Estimates for ideal, clean interfaces

Task: estimate the ML-r2SCAN+rVV10 result for Fm-3m Pd(110) on Pnnm CaBr2(110) (remark: this method failed a lab check: work of separation).
Answer: interfacial work of separation 0.75 J m-2

Task: estimate the ML-r2SCAN+rVV10 result for Bi₂O₃(010)/HfSe₂(0001).
Answer: interfacial work of separation 0.22 J m-2

Q: What does ML-r2SCAN+rVV10 give for SrCu₂O₂(100)/K₂Se(111)?
A: The interfacial work of separation is 0.76 J m-2.

Task: estimate the ML-r2SCAN+rVV10 result for Fm-3m Au(100) on I4/mmm Ba2PbO4(001) (remark: this method failed a lab check: work of separation).
Answer: interfacial work of separation 0.89 J m-2

Q: What does ML-r2SCAN+rVV10 give for Bi₂Ir₂O₇(100)/Au(100)?
A: The interfacial work of separation is 1.06 J m-2.

Task: estimate the ML-r2SCAN+rVV10 result for CoSn(101̄0)/LaCuO₃(011̄2).
Answer: interfacial work of separation 3.67 J m-2

Task: estimate the ML-r2SCAN+rVV10 result for TiN(100)/CaAgP(101̄0) (remark: this method failed a lab check: work of separation).
Answer: interfacial work of separation 1.14 J m-2

Q: What does ML-r2SCAN+rVV10 give for HgIn(101̄4)/MnPd(101)?
A: The interfacial work of separation is 2.23 J m-2.

Q: What does ML-r2SCAN+rVV10 give for CuAl₂(101)/Ti₅Al₂C₃(0001)?
A: The interfacial work of separation is 3.58 J m-2.

Q: What does ML-r2SCAN+rVV10 give for the Mo-terminated SrMoO₃(001) (cubic perovskite structure)/Be(0001) interface (remark: this method has passed no lab check, and failed one on pairs that react)?
A: The interfacial work of separation is 1.91 J m-2.

Q: What does ML-r2SCAN+rVV10 give for RuB₂(110)/NdSF(001) (remark: this method failed a lab check: work of separation)?
A: The interfacial work of separation is 1.35 J m-2.

Q: What does ML-r2SCAN+rVV10 give for Zr₂Si(211)/TbHg(110)?
A: The interfacial work of separation is 2.5 J m-2.